Crystal	Space group	System	Functional	Result
Bi2SeS2	C2	temperature: 300	ML-r2SCAN+D4	lattice contribution to the thermal conductivity at 300 K (directional average, single isotope per element, r2SCAN + BTE) 1.33 W/m·K
Na4Al3Ge3O12Cl	R3, rhombohedral	calculated at 300 K	ML-r²SCAN	lattice thermal conductivity κ_l in the absence of isotopic disorder 4.2 W/m·K
NdWO4	P21/c, monoclinic	temperature: 300	ML-r²SCAN	lattice contribution to the thermal conductivity at 300 K (directional average, single isotope per element, r2SCAN + BTE) 3.20 W/m·K
ScAl3Te6	P-31c	at 300 K	ML-r²SCAN	lattice thermal conductivity κ_l in the absence of isotopic disorder 2.09 W/m·K
Gd4Si3Se12	Pmma, orthorhombic	-	ML-r²SCAN	lattice contribution to the thermal conductivity at 300 K (directional average, single isotope per element, r2SCAN + BTE) 0.65 W/m·K
Ba3Sr2Si2As6	C2/c, monoclinic	calculated at 300 K	ML-r²SCAN	lattice thermal conductivity κ_l in the absence of isotopic disorder 1.16 W/m·K
LiMg2IO6	R3, rhombohedral	calculated at 300 K	ML-r²SCAN	lattice thermal conductivity κ_l in the absence of isotopic disorder 7.4 W/m·K
Ba2Zr7O16	R-3, rhombohedral	-	ML-r²SCAN	lattice contribution to the thermal conductivity at 300 K (directional average, single isotope per element, r2SCAN + BTE) 5.1 W/m·K
NiLiPS4	I-4, tetragonal	calculated at 300 K	ML-r²SCAN	lattice thermal conductivity κ_l in the absence of isotopic disorder 3.6 W/m·K
Ra6LuY(BO3)6	R-3, rhombohedral	temperature: 300	ML-r²SCAN	lattice contribution to the thermal conductivity at 300 K (directional average, single isotope per element, r2SCAN + BTE) 1.20 W/m·K
InS	C2/m, monoclinic	calculated at 300 K	ML-r2SCAN+rVV10	lattice thermal conductivity κ_l in the absence of isotopic disorder 5.4 W/m·K
In4S3	Pnnm, orthorhombic	-	ML-r²SCAN	lattice contribution to the thermal conductivity at 300 K (directional average, single isotope per element, r2SCAN + BTE) 0.78 W/m·K
La2Sn2P5H	P3, trigonal	temperature: 300	ML-r²SCAN	lattice contribution to the thermal conductivity at 300 K (directional average, single isotope per element, r2SCAN + BTE) 4.4 W/m·K
Y2Be2CdS6	P4mm, tetragonal	calculated at 300 K	ML-r²SCAN	lattice thermal conductivity κ_l in the absence of isotopic disorder 2.70 W/m·K
Pb4Sn2PSbO13	P21, monoclinic	temperature: 300	ML-r²SCAN	lattice contribution to the thermal conductivity at 300 K (directional average, single isotope per element, r2SCAN + BTE) 0.85 W/m·K
KSrScSi2O7	Cmc21, orthorhombic	-	ML-r²SCAN	lattice contribution to the thermal conductivity at 300 K (directional average, single isotope per element, r2SCAN + BTE) 2.52 W/m·K
InGa3N4	Pmc21	temperature: 300	ML-r²SCAN	lattice contribution to the thermal conductivity at 300 K (directional average, single isotope per element, r2SCAN + BTE) 92 W/m·K
Pt2RuO6	I222, orthorhombic	calculated at 300 K	ML-r2SCAN+rVV10	lattice thermal conductivity κ_l in the absence of isotopic disorder 58 W/m·K
InSnWO6	Cm, monoclinic	calculated at 300 K	ML-r2SCAN+U	lattice thermal conductivity κ_l in the absence of isotopic disorder 10.7 W/m·K
K12Rb2Mg6Se10S3	R-3, rhombohedral	-	ML-r2SCAN+rVV10	lattice contribution to the thermal conductivity at 300 K (directional average, single isotope per element, r2SCAN + BTE) 0.88 W/m·K
H9C8NO2	Cm, monoclinic	calculated at 300 K	ML-r²SCAN	lattice thermal conductivity κ_l in the absence of isotopic disorder 1.84 W/m·K
YSiPO6	P312, trigonal	temperature: 300	ML-r²SCAN	lattice contribution to the thermal conductivity at 300 K (directional average, single isotope per element, r2SCAN + BTE) 18.1 W/m·K
BaCa5O6	C2/m, monoclinic	temperature: 300	ML-r²SCAN	lattice contribution to the thermal conductivity at 300 K (directional average, single isotope per element, r2SCAN + BTE) 3.6 W/m·K
Mg2HfO4	P4122, tetragonal	calculated at 300 K	ML-r²SCAN	lattice thermal conductivity κ_l in the absence of isotopic disorder 12.0 W/m·K